Approximate values from a learned model for materials that may not exist (not calculations).

tetragonal Rb4OF2 in I4/mmm, no. 139; ML-r²SCAN+rVV10 and r²SCAN; frequency of the strongest IR mode: 205 cm⁻¹
tetragonal Mg2BaWP4 in I-42m, no. 121; ML-r²SCAN; frequency of the strongest IR mode: 380 cm⁻¹